Output of a DFT surrogate for materials that may not exist

| Compound | Symmetry | Method | Energy of cohesion [eV per atom] |
|---|---|---|---|
| MoCo4Ni5 | P4/mmm | ML-r²SCAN | 4.79 |
| V2TeS3 | Pm | ML-r²SCAN+rVV10 | 4.53 |
| Nb4TaMn2Be6 | R-3m | ML-r²SCAN | 4.95 |
| CaAg4W3O12 | P2/c | ML-r²SCAN | 5.41 |
| Ca4Hf2Rh10S | P-3m1 | ML-r²SCAN | 5.31 |
| CaTbO(BO3) | Pnma | ML-r²SCAN+rVV10 | 6.91 |
| SrSiF6 (strontium hexafluorosilicate) | R-3 | ML-r²SCAN | 5.26 |
| Au2Cr3TaS8 | Pmma | ML-r²SCAN | 4.33 |
| Re4NiGa | P-6m2 | ML-r²SCAN | 6.37 |
| Cs3PaTi2Te2Se8 | C2/m | ML-r²SCAN+rVV10 | 4.14 |
| Ta18Te8PSe | R3m | ML-r²SCAN | 6.34 |
| YMg3Be(BF4)7F4 | P1 | ML-r²SCAN+rVV10 | 5.37 |
| CaZrN2 | R-3m | ML-r²SCAN | 6.14 |
| C8SnO | C2221 | ML-r²SCAN | 6.54 |
| Sc2Ru3Si5 | P4/mbm | ML-r²SCAN | 5.85 |
| BaSr8Zn7Au7 | Imm2 | ML-r²SCAN | 2.74 |
| CoW2Ga2Al | Ama2 | ML-r²SCAN | 5.02 |
| Sc2Co4H | R3m | ML-r²SCAN | 4.48 |
| La2Cu4AuGe3 | P-4m2 | ML-r²SCAN | 4.36 |
| Mg8Al2GaCu4Si6 | P4/m | ML-r²SCAN | 3.36 |
| LaW2Mo | P4/nmm | ML-r²SCAN | 6.34 |
| Cs2SnTe3O12 | R-3m | ML-r²SCAN | 3.97 |
| Ni2NbMn5 | C2/m | ML-r²SCAN | 4.11 |
| WRh3 | P63/mmc | ML-r²SCAN | 6.41 |